Surrogate-model predictions for real and hypothetical materials:

We ran ML-r2SCAN with HSE06 band edges on a N vacancy in ordered Sc0.25Al0.75N [#8] (remark: further charges may be stable) and found that its donor level (+1/0) above Ev is 3.7 eV.